Surrogate-model predictions

hexagonal Y₅Ge₃(0001) deposited on hexagonal Mg(0001) by ML-estimated r2SCAN+rVV10 => ideal work of separation 1.47 J m-2
rhombohedral RbErS₂(10-14) deposited on α-BaCu₂S₂(001) by ML-estimated r2SCAN+rVV10 => ideal work of separation 1.4 J m-2